Estimates from a network trained on simulations (not first-principles results).

[ML-r²SCAN on a learned potential's paths] Sc5Ga3 in C2/m, Ga migration by the interstitial mechanism, path: the easiest: migration barrier = 0.79 eV
[ML-r²SCAN on a learned potential's paths] NiPd₄In₅ in P4/mmm, indium vacancy (V_In) diffusion, path: the easiest: migration barrier = 0.62 eV
[ML-r²SCAN on a learned potential's paths] ZnCd₃O₄ in R3m, zinc vacancy (V_Zn) diffusion, ion charge: 2, path: the easiest: migration barrier = 1.32 eV
[ML-r²SCAN on a learned potential's paths] Sr3Ag2Sn in Cmmm, Sr migration by the vacancy mechanism, path: the easiest: migration barrier = 0.50 eV
[ML-r²SCAN+rVV10 on a learned potential's paths] Ra3SnO in Pm-3m, O migration by the interstitial mechanism, path: the easiest: migration barrier = 0.60 eV
[ML-r²SCAN on a learned potential's paths] caesium zirconate in Cmme, oxygen vacancy (V_O) diffusion, ion charge: -2, path: the easiest: migration barrier = 0.49 eV
[ML-HSE06 on a learned potential's paths] La₃BiO₆ in P2₁/c, Laᵢ diffusion, ion charge: 2, path: the easiest: migration barrier = 1.11 eV
[ML-HSE06 on a learned potential's paths] LiLuBe2Sn2 in Fm-3m, Sn migration by the interstitial mechanism, path: the easiest: migration barrier = 0.65 eV
[ML-r²SCAN on a learned potential's paths] HfSnGeO6 in P42nm, Hf migration by the vacancy mechanism, charge: 2, path: the easiest: migration barrier = 3.10 eV
[ML-r²SCAN on a learned potential's paths] CaRu2GeAs in I4mm, Ru migration by the interstitial mechanism, path: the easiest: migration barrier = 0.88 eV
[ML-r²SCAN on a learned potential's paths] PtSi2O6 in P42/mnm, Si migration by the vacancy mechanism, charge: 2, path: the easiest: migration barrier = 2.98 eV
[ML-HSE06 on a learned potential's paths] niobium(IV) oxide in Pnma, oxygen vacancy (V_O) diffusion, ion charge: -2, path: the easiest: migration barrier = 0.84 eV